ML-DFT (r2SCAN) predicts that Mn4AuSb12 in Im-3 has a volume of 24.9 Å³/atom.